Surrogate-model predictions

Compound; Symmetry; System; Method; Remark; Result
4H-SiC; -; Te-on-C substitution adjacent to a Co interstitial defect; ML-HSE06; shallow levels aren't counted; transition level above valence band (+1/0) 2.66 eV
HfO2; Pca2_1; hafnium divacancy; estimated HSE06; -; binding energy (positive if they attract) (between neutral defects) 1.51 eV
alpha-Al2O3; -; Li-on-Al substitution adjacent to an Y-on-Al substitution; surrogate HSE06; -; binding energy (positive if they attract) (Li_Al(0) + Y_Al(0) → Li_Al–Y_Al(0)) 0.74 eV
Si; -; Co interstitial defect adjacent to a H interstitial defect; estimated HSE06; shallow levels aren't counted; transition level above valence band (+2/0) 0.06 eV